crystal & space group & method & efficiency of an ideal solar cell 0.5 μm thick by direct absorption [%] \\
\hline
C$_{15}$H$_{17}$Ti$_3$O$_4$ & No. 4 & ML-r²SCAN+rVV10 shifted to the HSE06 gap & 5.4 \\
AgAs$_2$Se$_6$TlZn$_2$ & No. 1 & ML-r²SCAN shifted to the HSE06 gap & 18.9 \\
ClF$_2$IPb$_2$ & No. 99 & ML-r²SCAN shifted to the HSE06 gap + SOC & 2.0 \\
C18H6F18N2 & P-1 & ML-r²SCAN+rVV10 shifted to the HSE06 gap & 0.2 \\
Hg3VO2F6 & C2/m & ML-r²SCAN+U+rVV10 shifted to the HSE06 gap & 1.5 \\
BRb$_3$S$_{17}$Si$_6$ & No. 187 & ML-r²SCAN+rVV10 shifted to the HSE06 gap & 0.9 \\
GeNiO$_6$Te & No. 149 & ML-r²SCAN shifted to the HSE06 gap & 0.0 \\
SrCo2P2O8 & P-1 & ML-r²SCAN+U shifted to the HSE06 gap & 0.0 \\